The following values are all machine-learning estimates of the named functional's results, rather than calculations or measurements. Some random noise has been added.

Turning to one B atom in an interstitial position at the junction of HfZn2 and Si (100) (remark: an idealized interface), the estimated DFT-r2SCAN bulk-to-interface transfer energy (dopant energy at the best interface site minus that in the semiconductor) amounts to -3.41 eV.
The estimated DFT-r2SCAN result for the segregation energy (energy change on moving the dopant from inside the semiconductor to its most stable interface site) of a substitutional S atom at the buried interface of NiSi2-covered Ge (111) (remark: an idealized interface) is -2.1 eV.
For a system consisting of Sn at a site normally held by Ge at the buried interface of Y3Si5 (AlB2 type with ordered vacancies)-covered Ge (100) (remark: an idealized interface), the estimated DFT-r2SCAN bulk-to-interface segregation energy is about -0.5 eV.
The energy of segregation (dopant at the optimal interface site minus dopant in the semiconductor) for a single Zr interstitial sitting between the K (bcc) film and the Si (111) surface (remark: an idealized interface), according to estimated DFT-r2SCAN, is -1.53 eV.
If you need the segregation energy (minimum dopant energy over interface sites minus its energy within the semiconductor) for substitutional Sn at the buried interface of Ir2Si-covered Ge (100) (remark: an idealized interface), estimated DFT-r2SCAN gives -0.5 eV.
The value we adopt for the estimated DFT-r2SCAN segregation energy (final minus initial energy as the dopant leaves the semiconductor interior for the best interface site) of Al on Si (111) with the Au interstitial at the interface (remark: an idealized interface) is -3.34 eV.
For one B atom in an interstitial position at the interface between GdSi and Si (110) (remark: an idealized interface), the interface segregation energy (referenced to the dopant inside the semiconductor, negative if the best interface site attracts it) expected from estimated DFT-r2SCAN is -4.1 eV.
As for Sb occupying one Si site at the interface of LaSn3 on SiGe (110) (remark: an idealized interface), the segregation energy (negative when the best interface site is more stable than a site inside the semiconductor) with estimated DFT-r2SCAN comes out at -1.5 eV.
Within the estimated DFT-r2SCAN approximation, the best-site segregation energy for interstitial O placed at the Sc5Si3-on-Si (111) interface (remark: an idealized interface) takes the value about -0.5 eV.
